Surrogate-model predictions

CaTiO<sub>3</sub>(010) (Pnma) deposited on MgTe(11-20) (P6<sub>3</sub>mc) | surrogate r2SCAN+rVV10 | work of separation 0.92 J/m²
CdCN<sub>2</sub>(01-12) (R-3m) deposited on PbF<sub>2</sub>(111) (Fm-3m) | surrogate r2SCAN+rVV10 | work of separation 0.65 J/m²